Formula; Space group; Case; Method; Formation enthalpy [eV]
ZrNi2; Fd-3m; neutral Ni vacancy, Ni-rich; ML-r2SCAN; 2.3
Y5PdSe4; C2/m; neutral Se vacancy, Se-rich; ML-r2SCAN+rVV10; 4.6
CsLiPuSe3; Cmcm; neutral Se monovacancy (V_Se), Se-rich; ML-r2SCAN+rVV10; 2.4
Ba2InBiO5; Cmc2_1; neutral O monovacancy (V_O), O-rich; ML-r2SCAN+rVV10; 3.6
LaAgIn2; I4/mmm; neutral La monovacancy (V_La), La-rich; ML-r2SCAN; 2.8
MnMoO4; Cmcm; neutral Mo monovacancy (V_Mo), Mo-rich; ML-r2SCAN; 8.8
SrB4Se7; Pmn2_1; neutral Se monovacancy (V_Se), Se-rich; ML-r2SCAN+rVV10; 2.7
La2GaTe; Cmcm; neutral Te monovacancy (V_Te), Te-rich; ML-r2SCAN+rVV10; 4.5
LuTa; Pm-3m; neutral Ta vacancy, Ta-rich; ML-r2SCAN; 1.4
YNi2Ge2; I4/mmm; neutral Ge monovacancy (V_Ge), Ge-rich; ML-r2SCAN; 2.5
Ba8Sn7O24; C2/m; neutral O monovacancy (V_O), O-rich; ML-r2SCAN; 0.3
Ru2NbGa; Fm-3m; neutral Ru vacancy, Ru-rich; ML-r2SCAN; 1.7
ordered Y2FeW0.2Mo0.8O6; P-1; neutral O monovacancy (V_O), O-rich; ML-r2SCAN+U; 5.3
ZnGeSiO5; Pc; neutral O monovacancy (V_O), O-rich; ML-r2SCAN; 4.4
Ni21Ge2B6; Fm-3m; neutral Ni monovacancy (V_Ni), Ni-rich; ML-r2SCAN; 0.9
Hg2TeSe; P2/m; neutral Te vacancy, Te-rich; ML-r2SCAN+rVV10; 1.1
LuVO4; P3c1; neutral vanadium monovacancy (v_V), V-rich; ML-r2SCAN; 13.2
Mn2Ni11Ge2O18; P-6m2; neutral O monovacancy (V_O), O-rich; ML-r2SCAN; 3.3
Ag2Ir2Si; C2/c; neutral Ir monovacancy (V_Ir), Ir-rich; ML-r2SCAN; 1.2
CeHfN2; P4/mmm; neutral Hf monovacancy (V_Hf), Hf-rich; ML-r2SCAN; 3.2
RbRh3S5; C2/m; neutral S monovacancy (V_S), S-rich; ML-r2SCAN+rVV10; 2.3
NaSb(PO4)2; R-3; neutral P monovacancy (V_P), P-rich; ML-r2SCAN; 11.8
K2Nb3Cl9; C2/m; neutral K monovacancy (V_K), K-rich; ML-r2SCAN+rVV10; 3.6
BaZrSi3O9; P-6c2; neutral Si monovacancy (V_Si), Si-rich; ML-r2SCAN; 13.4
Na3ScC4Cl8F10; P2_1/c; neutral F monovacancy (V_F), F-rich; ML-r2SCAN; 4.4
CoTi4(VO4)6; R-3; neutral O monovacancy (v_O), O-rich; ML-r2SCAN+U; 3.9
Ti6InCS4; P-1; neutral S vacancy, S-rich; ML-r2SCAN; 3.9
Sr4ZnAg3; I4/mmm; neutral Zn monovacancy (V_Zn), Zn-rich; ML-r2SCAN; 0.4
PdPtS2; P4_2/m; neutral S monovacancy (V_S), S-rich; ML-r2SCAN; 3.5
LaBi3Se6; R3; neutral Se monovacancy (V_Se), Se-rich; ML-r2SCAN+rVV10; 2.1
PtSn4; I4_1/acd; neutral Sn monovacancy (V_Sn), Sn-rich; ML-r2SCAN; 0.5
Ag2ZnGeSe4; I-42m; neutral Ag vacancy, Ag-rich; ML-r2SCAN+rVV10; 0.2